Learned estimates of DFT results for materials that may not exist

1. Sr4SbTeAs [C2], carriers: both: ML-HSE06 with spin-orbit coupling where it matters, averaged at 300 K mean hole mass in HSE06 0.63 mₑ